Surrogate-model predictions

According to estimated r2SCAN+rVV10, ScTe(101̄3) (P6₃/mmc) grown on FeCo(110) (Pm3̄m) has a separation work of 2.7 J/m^2.

According to estimated r2SCAN+rVV10, Zr₅Te₆(112̄0) (P3̄m1) grown on K₂PdCl₄(001) (P4/mmm) (remark: this method failed a lab check: work of separation) has a separation work of 1.1 J/m^2.

At the estimated r2SCAN+rVV10 level, Im-3m Ta(110) on P63/mcm Zr5Si3(10-11) shows a separation work of 3.7 J/m^2.

According to estimated r2SCAN+rVV10, ErMg(111) (Pm3̄m) grown on CeO₂(110) (Fm3̄m) (remark: this method failed a lab check: work of separation) has a separation work of 2.6 J/m^2.

According to estimated r2SCAN+rVV10, Co(111) (Fm3̄m) grown on Ca₄As₂O(101) (I4/mmm) (remark: this method failed a lab check: work of separation) has a separation work of 1.7 J/m^2.

According to estimated r2SCAN+rVV10, Cu₂GeTe₃(010) (Imm2) grown on Y₂BiO₂(103) (I4/mmm) has a separation work of 0.7 J/m^2.

According to estimated r2SCAN+rVV10, HfC(100) (Fm3̄m) grown on Bi(011̄2) (R3̄m) has a separation work of 1.3 J/m^2.

According to estimated r2SCAN+rVV10, AlP(110) (F4̄3m) grown on Li₃Sb(110) (Fm3̄m) has a separation work of 0.9 J/m^2.